Properties predicted by machine learning (not calculations):

ML-r²SCAN+rVV10 predicts that two-layer BaTaSe3 (remark: this method failed a lab check) has an energy per unit area required to separate the layers of 0.352 J/m^2.

ML-r2SCAN predicts that a-HfO2-Sc2O3 (molar ratio 89.5:10.5) (remark: a learned potential made the glass) has a static k value of 19.5.

ML-r2SCAN gives Pd5Ag (C2/m) a predicted electronic band gap of 0.00 eV.

ML-PBEsol gives the (01-15) facet of rhombohedral Cr4N2H (R3m, No. 160) a γ_surf of 2.39 J/m^2.

an ML model of the study of a defect (r²SCAN+rVV10, against HSE06's band edges) predicts that interstitial H (H_i) in cubic AlIn7As8 (F-43m, No. 216) (remark: further charges may be stable) has a formation energy of the defect with the Fermi level at mid-gap, under growth conditions that favour it of 1.59 eV.

ML-r²SCAN with HSE06 band edges predicts that O-terminated diamond(001) with a TiCr2 overlayer (remark: this method failed a lab check) has a Schottky barrier to the conduction band of 3.09 eV.

ML-r²SCAN+D3 gives amorphous Ge22Si19Ga6S47Se6 (remark: a learned potential made the glass) an energy of formation of -0.37 eV atom⁻¹.

ML-r²SCAN+rVV10 gives a-MgO–HfO2–Al2O3 (67.3 mol% MgO, 30.6 mol% HfO2, 2 mol% Al2O3) (remark: a learned potential made the glass) a Young's modulus (Y) of 136 GPa.

ML-r²SCAN+rVV10 predicts that the (11-1) facet of triclinic S2Se3Po (P-1, No. 2) has a γ_surf of 0.22 J/m^2.

ML-HSE06 gives rhombohedral SF3 (R-3c, No. 167) a predicted electronic band gap of 3.94 eV.

ML-r²SCAN+rVV10 with HSE06 band edges predicts that Pt(111)/ZrSe3 monolayer (remark: this method failed a lab check) has a Schottky barrier to the conduction band of 0.33 eV.

ML-DD-RSH-CAM predicts that Na at the Ca position (NaCa) in monoclinic calcium acid pyrophosphate (CaH2P2O7) (C2/c, No. 15) (remark: further charges may be stable) has a (+/0) charge transition level above the VBM of 1.60 eV.

ML-r2SCAN gives a-Al2O3–ZrO2–HfO2–TeO2 (33.3 mol% Al2O3, 28 mol% ZrO2, 26.7 mol% HfO2, 12 mol% TeO2) (remark: a learned potential made the glass) a static k value of 14.5.

ML-r2SCAN predicts that the (0001) facet of rhombohedral Ga2Cu9Sc (R-3m, No. 166) has a DFT-r2SCAN adsorption energy of atomic sulfur of -1.85 eV.

ML-r²SCAN+rVV10 predicts that Rb3NbS4 (I-43m) (remark: without LO-TO splitting) has an ω_max(Γ) of 436 cm⁻¹.

an ML model of the study of adsorption in HSE06+D4 (starting from r²SCAN's structures) gives the (0001) facet of trigonal Ru2MgO6 (P-31m, No. 162) a ΔE_H* (HSE06+D4) of -1.14 eV.